Approximate values from a learned model (not calculations)

ML-r²SCAN+rVV10 gives amorphous Sb74In26 oxide (remark: a learned potential made the glass) a mean bond length of 2.042 Å.